Estimates for ideal, clean interfaces

R-3c Ni3C(10-14) on Pmmn RuB2(001) by ML-predicted r²SCAN+rVV10 => work of separation W_sep 4.71 J/m²
cubic VH₂ (111)/orthorhombic Cu₂MgSiS₄ (110) interface by ML-predicted r²SCAN+rVV10 (remark: this method failed a lab check: work of separation) => work of separation W_sep 0.41 J/m²
trigonal CaCd₂P₂ (10-11)/hexagonal BaAgP (0001) interface by ML-predicted r²SCAN+rVV10 => work of separation W_sep 0.79 J/m²
rhombohedral NaLuS₂ (10-14)/orthorhombic LaInO₃ (100) interface by ML-predicted r²SCAN+rVV10 => work of separation W_sep 1.08 J/m²
tetragonal TaO₂ (100)/tetragonal Ba₂ZrS₄ (001) interface by ML-predicted r²SCAN+rVV10 (remark: this method failed a lab check: work of separation) => work of separation W_sep 0.94 J/m²
hexagonal LiO (0001)/trigonal CaMg₂N₂ (0001) interface by ML-predicted r²SCAN+rVV10 => work of separation W_sep 1.15 J/m²
CuPd (110) on a ζ-Fe2N-type Mo₂C (101) substrate by ML-predicted r²SCAN+rVV10 (remark: this method has passed no lab check, and failed one on pairs that react) => work of separation W_sep 3.54 J/m²
Pm-3m TiTc(100) on P21/m HfSe3(10-1) by ML-predicted r²SCAN+rVV10 (remark: this method failed a lab check: work of separation) => work of separation W_sep 3.04 J/m²
trigonal BiPO₄ (0001)/trigonal SnS₂ (0001) interface by ML-predicted r²SCAN+rVV10 => work of separation W_sep 0.18 J/m²
cubic Na (100)/tetragonal BaCu₂O₂ (112) interface by ML-predicted r²SCAN+rVV10 (remark: this method failed a lab check: work of separation) => work of separation W_sep 0.88 J/m²
Fm-3m ZrB12(100) on R-3m Bi2Te3(0001) by ML-predicted r²SCAN+rVV10 (remark: this method failed a lab check: work of separation) => work of separation W_sep 0.71 J/m²
cubic Ag (100)/tetragonal NbP (101) interface by ML-predicted r²SCAN+rVV10 => work of separation W_sep 2.24 J/m²
Pm-3n V3Sb(111) on R-3m RbSmS2(0001) by ML-predicted r²SCAN+rVV10 (remark: this method failed a lab check: work of separation) => work of separation W_sep 0.39 J/m²
tetragonal Hf₃Ge₂ (100)/rhombohedral LiPb (10-11) interface by ML-predicted r²SCAN+rVV10 => work of separation W_sep 2.12 J/m²
hexagonal Tb (10-10)/hexagonal ZrTe (10-11) interface by ML-predicted r²SCAN+rVV10 => work of separation W_sep 2.21 J/m²
cubic VRh₃ (100)/orthorhombic Sr₃P₄ (110) interface by ML-predicted r²SCAN+rVV10 (remark: this method failed a lab check: work of separation) => work of separation W_sep 2.64 J/m²
tetragonal In (101)/orthorhombic NbB (001) interface by ML-predicted r²SCAN+rVV10 => work of separation W_sep 2.53 J/m²
Pmmn Cu3Sn(001) on P42/mnm GeO2(101) by ML-predicted r²SCAN+rVV10 (remark: this method failed a lab check: work of separation) => work of separation W_sep 0.82 J/m²
tetragonal TaTe₄ (100)/tetragonal Ta₂B (101) interface by ML-predicted r²SCAN+rVV10 => work of separation W_sep 2.24 J/m²
hexagonal Hf (10-10)/cubic ZnTe (110) interface by ML-predicted r²SCAN+rVV10 (remark: this method failed a lab check: work of separation) => work of separation W_sep 1.95 J/m²
orthorhombic NiGe (101)/tetragonal BaTe₃ (100) interface by ML-predicted r²SCAN+rVV10 (remark: this method failed a lab check: work of separation) => work of separation W_sep 1.33 J/m²
P-3m1 Ta2C(0001) on Fm-3m GeTe(111) by ML-predicted r²SCAN+rVV10 (remark: this method failed a lab check: work of separation) => work of separation W_sep 2.88 J/m²
orthorhombic Ti₆Ge₅ (010)/cubic ScPt (110) interface by ML-predicted r²SCAN+rVV10 => work of separation W_sep 2.62 J/m²
tetragonal CuAl₂ (110)/hexagonal Mg (0001) interface by ML-predicted r²SCAN+rVV10 => work of separation W_sep 1.67 J/m²
P63/mmc Tm(0001) on P63/mmc ZrNi3(0001) by ML-predicted r²SCAN+rVV10 => work of separation W_sep 3.71 J/m²
hexagonal Mo₂GaC (10-10)/cubic MgAu (110) interface by ML-predicted r²SCAN+rVV10 => work of separation W_sep 1.5 J/m²
P63/mmc Ti(10-10) on I4/mmm Li2CN2(101) by ML-predicted r²SCAN+rVV10 (remark: this method failed a lab check: work of separation) => work of separation W_sep 1.15 J/m²
cubic TaIr₃ (111)/cubic PrMg (110) interface by ML-predicted r²SCAN+rVV10 => work of separation W_sep 3.49 J/m²
cubic Nb (110)/cubic BaMoO₃ (110) interface by ML-predicted r²SCAN+rVV10 => work of separation W_sep 2.61 J/m²
hexagonal Ta₂AlC (0001)/rhombohedral RbHoS₂ (11-20) interface by ML-predicted r²SCAN+rVV10 (remark: this method failed a lab check: work of separation) => work of separation W_sep 1.79 J/m²
cubic Co₂MnSi (110)/cubic Mg₂Ge (111) interface by ML-predicted r²SCAN+rVV10 (remark: this method failed a lab check: work of separation) => work of separation W_sep 1.63 J/m²
hexagonal WC (10-10)/cubic ScPt (111) interface by ML-predicted r²SCAN+rVV10 => work of separation W_sep 3.49 J/m²